{"formula": "ML PtS2/As(0001)", "xc": "ML-r2SCAN+rVV10 with HSE06 band edges", "remark": "this method failed a lab check", "Schottky barrier Φn [eV]": 0.43}
{"formula": "ML SnS2/TiN(110)", "xc": "ML-r2SCAN+rVV10 with HSE06 band edges", "remark": "this method failed a lab check", "Schottky barrier Φn [eV]": 0.42}
{"formula": "ML InSe/Cd(10-10)", "xc": "ML-r2SCAN+rVV10 with HSE06 band edges", "remark": "this method failed a lab check", "Schottky barrier Φn [eV]": 0.14}
{"formula": "monolayer SnS on Sb(01-12)", "xc": "ML-r2SCAN+rVV10 with HSE06 band edges", "remark": "this method failed a lab check", "Schottky barrier Φn [eV]": 1.06}
{"formula": "monolayer MoTe2 on TiSe2", "xc": "ML-r2SCAN+rVV10 with HSE06 band edges", "remark": "this method failed a lab check", "Schottky barrier Φn [eV]": 1.38}
{"formula": "ML GaTe/TiSe2", "xc": "ML-r2SCAN+rVV10 with HSE06 band edges", "remark": "this method failed a lab check", "Schottky barrier Φn [eV]": 1.67}
{"formula": "ML GaS/Rh(111)", "xc": "ML-r2SCAN+rVV10 with HSE06 band edges", "remark": "this method failed a lab check", "Schottky barrier Φn [eV]": 1.00}
{"formula": "ML PtS2/MoSi2(110)", "xc": "ML-r2SCAN+rVV10 with HSE06 band edges", "remark": "this method failed a lab check", "Schottky barrier Φn [eV]": 1.01}
{"formula": "ML arsenene/HfN(100)", "xc": "ML-r2SCAN+rVV10 with HSE06 band edges", "remark": "this method failed a lab check", "Schottky barrier Φn [eV]": 0.44}
{"formula": "ML BiOI/Rh(110)", "xc": "ML-r2SCAN+rVV10 with HSE06 band edges", "remark": "this method failed a lab check", "Schottky barrier Φn [eV]": -0.43}
{"formula": "monolayer MoS2 on Ru(0001)", "xc": "ML-r2SCAN+rVV10 with HSE06 band edges", "remark": "this method failed a lab check", "Schottky barrier Φn [eV]": 0.74}
{"formula": "ML phosphorene/Ti2CCl2", "xc": "ML-r2SCAN+rVV10 with HSE06 band edges", "remark": "this method failed a lab check", "Schottky barrier Φn [eV]": 0.81}
{"formula": "ML SnS/VSe2", "xc": "ML-r2SCAN+rVV10 with HSE06 band edges", "remark": "this method failed a lab check", "Schottky barrier Φn [eV]": 1.78}
{"formula": "ML Bi2Te3/TiTe2", "xc": "ML-r2SCAN+rVV10 with HSE06 band edges", "remark": "this method failed a lab check", "Schottky barrier Φn [eV]": -0.08}
{"formula": "ML ZrSe2/Ni(111)", "xc": "ML-r2SCAN+rVV10 with HSE06 band edges", "remark": "this method failed a lab check", "Schottky barrier Φn [eV]": 0.30}
{"formula": "ML GeS/Pd(111)", "xc": "ML-r2SCAN+rVV10 with HSE06 band edges", "remark": "this method failed a lab check", "Schottky barrier Φn [eV]": 1.07}